Surrogate-model predictions

wurtzite ZnO (P63mc), Al in place of one Zn atom next to a N interstitial | ML-estimated HSE06 | neutral-state association energy: 1.77 eV
cubic BN, F on N's site next to interstitial Mn | ML-predicted HSE06 (remark: shallow levels aren't counted) | transition level for 0/-1 relative to the VBM: 4.69 eV
ceria (CeO2) (Fm-3m), nearest-neighbour pair of a vacancy left by a missing Ce atom and the B-on-Ce substitution | ML-estimated HSE06 (remark: shallow levels aren't counted) | transition level below conduction band (-2/-3): 2.02 eV
α-quartz SiO2, Hf on the Si sublattice and the Sc-on-Si substitution on neighbouring sites | estimated HSE06 | charge-conserving binding energy for Hf_Si(0) + Sc_Si(0) → Hf_Si–Sc_Si(0): 0.34 eV
crystalline InGaZnO4, with Ga and Zn ordered in rows, zirconium in place of one gallium atom beside an arsenic atom occupying a zinc site | ML-predicted HSE06 (remark: shallow levels aren't counted) | E(+4/+2) − E_VBM: 1.45 eV
zinc-blende InP (F$\bar{4}$3m, #216), complex of a vanadium interstitial defect and a Hf dopant on an In site | surrogate DFT-HSE06 (remark: shallow levels aren't counted) | trap level E$_{t}$ − E$_{v}$ (+/2+): 0.9 eV
SrTiO3 (I4/mcm), F migration by the vacancy mechanism, tetragonal, on O's site, paired with a vacancy of O, charge +1 | estimated r2SCAN | migration energy: 1.75 eV
HfZrO4 (Pc), Y substituting for Zr in the first coordination shell of a vacancy on the Zr sublattice, an ordered alloy | surrogate HSE06 | equilibrium binding energy at the host's own trapped hole's level: 0.79 eV